Surrogate-model predictions

* Fm-3m Al(100) on R-3m Ti5Al2C3(0001): ML-predicted r²SCAN+rVV10 work of separation 3.97 J m-2
* Fd-3m Pd₁₃Te₃(100) grown on Pm-3m RuAl(100): ML-predicted r²SCAN+rVV10 work of separation 3.87 J m-2
* Pnma Pt₂Ge₃(100) grown on P4₃2₁2 Y₂Ge₂O₇(100): ML-predicted r²SCAN+rVV10 (remark: this method failed a lab check: work of separation) work of separation 1.19 J m-2
* Pnma HfSi(001) grown on P4₂/mnm SnO₂(100): ML-predicted r²SCAN+rVV10 (remark: this method failed a lab check: work of separation) work of separation 2.4 J m-2
* Pm-3m LaCd(111) grown on P-3m1 Ag₂BaS₂(0001): ML-predicted r²SCAN+rVV10 (remark: this method failed a lab check: work of separation) work of separation 2.23 J m-2
* Fm-3m NdSe(100) grown on Fddd TiSi₂(010): ML-predicted r²SCAN+rVV10 work of separation 1.58 J m-2
* P-3m1 CaCd2Sb2(0001) on R3m BaTiO3(11-20): ML-predicted r²SCAN+rVV10 work of separation 0.7 J m-2
* Pm-3m ThRh₃(100) grown on Pm-3m MgAu(100): ML-predicted r²SCAN+rVV10 work of separation 3.65 J m-2
* Re(0001) coating on W₅Si₃(101) (W5Si3 structure): ML-predicted r²SCAN+rVV10 (remark: this method has passed no lab check, and failed one on pairs that react) work of separation 5.04 J m-2
* Cmcm ZrTe₅(010) grown on Cmcm Zr₃AlN(001): ML-predicted r²SCAN+rVV10 work of separation 1.53 J m-2
* P2₁3 CoSi(110) grown on P4₂/nmc HfO₂(100): ML-predicted r²SCAN+rVV10 (remark: this method failed a lab check: work of separation) work of separation 1.42 J m-2
* P6₃/mmc Hf₂S(10-12) grown on Fm-3m Ag(100): ML-predicted r²SCAN+rVV10 work of separation 2.52 J m-2
* R-3m Y₂C(0001) grown on Pm-3m LaPb₃(111): ML-predicted r²SCAN+rVV10 work of separation 2.08 J m-2
* Cmcm BaPd(010) grown on F-43m ZnTe(110): ML-predicted r²SCAN+rVV10 (remark: this method failed a lab check: work of separation) work of separation 0.81 J m-2
* I4₁/amd Mo₂N(001) grown on P-3m1 Sc₂C(0001): ML-predicted r²SCAN+rVV10 work of separation 3.25 J m-2
* Pm-3m LiTl(100) grown on Pm-3m TmAu(100): ML-predicted r²SCAN+rVV10 work of separation 2.25 J m-2
* Fm-3m ThN(100) grown on Cmc2₁ Bi₂SiO₅(100): ML-predicted r²SCAN+rVV10 (remark: this method failed a lab check: work of separation) work of separation 3.57 J m-2
* I4/mcm Ta2B(001) on Im-3m Li(110): ML-predicted r²SCAN+rVV10 work of separation 2.3 J m-2
* P6₃/m Nb₃Se₄(10-10) grown on I4/mmm Ca₄Bi₂O(001): ML-predicted r²SCAN+rVV10 (remark: this method failed a lab check: work of separation) work of separation 0.96 J m-2
* Ga(010) coating on Ti-terminated PbTiO₃(100) (tetragonal perovskite structure): ML-predicted r²SCAN+rVV10 (remark: this method failed a lab check: a work of adhesion's change between two substrates) work of separation 0.85 J m-2
* P2₁/m HfS₃(001) grown on I-42d SiO₂(100): ML-predicted r²SCAN+rVV10 work of separation 0.69 J m-2
* Fd-3m HfMo2(100) on Fd-3m MgSc2S4(100): ML-predicted r²SCAN+rVV10 (remark: this method failed a lab check: work of separation) work of separation 2.89 J m-2
* R-3m Bi(0001) grown on R-3c Ga₂O₃(10-11): ML-predicted r²SCAN+rVV10 (remark: this method failed a lab check: work of separation) work of separation 0.58 J m-2
* I4/mmm TiAl₃(101) grown on Fm-3m Pt(100): ML-predicted r²SCAN+rVV10 work of separation 5.22 J m-2